Learned estimates of DFT results for possibly hypothetical materials:

Formula, Method, Remark, Result
C2/c Ta2O5(100) on P-3m1 CaMg2As2(10-11), ML-r2SCAN+rVV10 with HSE06 band edges, -, Ec(Ta2O5) - Ec(CaMg2As2) -1.38 eV
"SrHfO3 (001) [Pnma]/BiInO3 (010) [Pna21], lattice match 2", ML-r2SCAN+rVV10 with HSE06 band edges, -, Ec(SrHfO3) - Ec(BiInO3) 1.10 eV
I-42d CaGeN2(110) on Fd-3m Ge(100), ML-r2SCAN+rVV10 with HSE06 band edges, -, Ec(CaGeN2) - Ec(Ge) 1.48 eV
In2Si2O7 (110) [C2/m]/KZnF3 (110) [Pm-3m], ML-r2SCAN+rVV10 with HSE06 band edges, -, Ec(In2Si2O7) - Ec(KZnF3) -1.10 eV
Si (110) [Fd-3m]/Mg4Ta2O9 (0001) [P-3c1], ML-r2SCAN+rVV10 with HSE06 band edges, -, Ec(Si) - Ec(Mg4Ta2O9) -3.24 eV
MgF2 (110) [P42/mnm]/ZnGeAs2 (101) [I-42d], ML-r2SCAN+rVV10 with HSE06 band edges, -, Ec(MgF2) - Ec(ZnGeAs2) 2.22 eV
BN (110) [F-43m]/PbSe (100) [Fm-3m], ML-r2SCAN+rVV10 with HSE06 band edges, -, Ec(BN) - Ec(PbSe) 2.30 eV
Si3N4 (10-10) [P31c]/In4Se3 (010) [Pnnm], ML-r2SCAN+rVV10 with HSE06 band edges, -, Ec(Si3N4) - Ec(In4Se3) 3.73 eV
MnF2 (100) [P42/mnm]/ZrO2 (001) [P42/nmc], ML-r2SCAN+rVV10 with HSE06 band edges, -, Ec(MnF2) - Ec(ZrO2) 0.54 eV
ZrSiO4 (100) [I41/amd]/AlGaAs2 (100) [P-4m2] [zincblende (110)], ML-r2SCAN+rVV10 with HSE06 band edges, -, Ec(ZrSiO4) - Ec(AlGaAs2) 0.57 eV
MgSc2S4 (100) [Fd-3m]/SiO2 (10-10) [P3221], ML-r2SCAN+rVV10 with HSE06 band edges, -, Ec(MgSc2S4) - Ec(SiO2) -2.61 eV
"Ge (110) [Fd-3m]/IrP3 (110) [Im-3], lattice match 2", ML-r2SCAN+rVV10 with HSE06 band edges, -, Ec(Ge) - Ec(IrP3) -0.40 eV
Sr4P2O (001) [I4/mmm]/Zr3GeO8 (001) [I-42m], ML-r2SCAN+rVV10 with HSE06 band edges, -, Ec(Sr4P2O) - Ec(Zr3GeO8) -0.25 eV
Cu2O (110) [Pn-3m]/GdOF (001) [P4/nmm], ML-r2SCAN+rVV10 with HSE06 band edges, 4f levels left out, Ec(Cu2O) - Ec(GdOF) -1.87 eV
GaAs (111)B [F-43m]/HfO2 (10-1) [P21/c], ML-r2SCAN+rVV10 with HSE06 band edges, -, Ec(GaAs) - Ec(HfO2) -0.80 eV
CdSiAs2 (110) [I-42d]/PrBr3 (10-10) [P63/m], ML-r2SCAN+rVV10 with HSE06 band edges, 4f levels left out, Ec(CdSiAs2) - Ec(PrBr3) -0.56 eV
ZnO (10-10) [P63mc]/CdS (10-10) [P63mc], ML-r2SCAN+rVV10 with HSE06 band edges, -, Ec(ZnO) - Ec(CdS) -0.23 eV
C2/c ZnSiO3(110) on F-43m ScNiSb(110), ML-r2SCAN+rVV10 with HSE06 band edges, -, Ec(ZnSiO3) - Ec(ScNiSb) 1.14 eV
ScNiBi (110) [F-43m]/Pb2ZrTiO6 (110) [I4mm] [perovskite (100)], ML-r2SCAN+rVV10 with HSE06 band edges, -, Ec(ScNiBi) - Ec(Pb2ZrTiO6) -0.09 eV
Sc2Se3 (001) [Fddd]/SrTiO3 (110) [Pm-3m], ML-r2SCAN+rVV10 with HSE06 band edges, -, Ec(Sc2Se3) - Ec(SrTiO3) 0.17 eV
"MnTe (10-12) [P63/mmc]/MgH2 (110) [P42/mnm], lattice match 2", ML-r2SCAN+rVV10 with HSE06 band edges, -, Ec(MnTe) - Ec(MgH2) -0.74 eV
Pm-3m BaZrO3(110) on P-3m1 Mg3Nb6O11(01-12), ML-r2SCAN+rVV10 with HSE06 band edges, -, Ec(BaZrO3) - Ec(Mg3Nb6O11) -0.09 eV
Ar (111) [Fm-3m]/Ca4P2O (110) [I4/mmm], ML-r2SCAN+rVV10 with HSE06 band edges, -, Ec(Ar) - Ec(Ca4P2O) 0.28 eV
ZnGa2O4 (100) [Fd-3m]/ZnGa2O4 (110) [Fd-3m], ML-r2SCAN+rVV10 with HSE06 band edges, -, Ec(film) - Ec(substrate) -0.44 eV